ML estimates for real and hypothetical materials (not first-principles results):

| Crystal | Symmetry | Case | Theory | Result |
|---|---|---|---|---|
| La3AsTe6 | Cmc21 | at 300 K | ML-r²SCAN+rVV10 | isotopically pure κph 0.90 W/m·K |
| CrGeSe3 | R-3 | at 300 K | ML-r²SCAN+rVV10 | isotopically pure κph 14.5 W/m·K |
| BeGeSeS | P1 | temperature: 300 | ML-r2SCAN | average lattice thermal conductivity κL at room temperature without isotope scattering (Boltzmann transport equation, r2SCAN) 10.4 W/m·K |
| Ga8HSe8 | P-62m | at 300 K | ML-r²SCAN+rVV10 | isotopically pure κph 12.0 W/m·K |
| Nb5Na3B3NO17 | P31m | at 300 K | ML-r2SCAN | isotopically pure κph 3.05 W/m·K |
| NaCu5V2S8 | P-42m | at 300 K | ML-r2SCAN | isotopically pure κph 3.4 W/m·K |
| Ba2ZnSi2O7 | C2/c | - | ML-r2SCAN | average lattice thermal conductivity κL at room temperature without isotope scattering (Boltzmann transport equation, r2SCAN) 3.20 W/m·K |
| CsAgTe | P4/nmm | - | ML-r²SCAN+rVV10 | average lattice thermal conductivity κL at room temperature without isotope scattering (Boltzmann transport equation, r2SCAN) 0.50 W/m·K |